Estimates, from a fitted model

ML-estimated incompressibility [GPa]:
Sr<sub>0.2</sub>Ca<sub>0.8</sub>SiF<sub>6</sub> [R-3] = 13.7
Sr<sub>2</sub>CaCu<sub>2</sub>B<sub>2</sub>O<sub>8</sub> = 96
Te<sub>2</sub>Cl (ditellurium chloride) = 22.5
RhCr<sub>3</sub>C = 212
ZnSn<sub>2</sub>N<sub>2</sub> [Pn-3m] = 68
FeMgC<sub>2</sub>O<sub>6</sub> = 117
PtNiAgSr = 85
NiTiGe<sub>3</sub>Se<sub>6</sub> = 48.5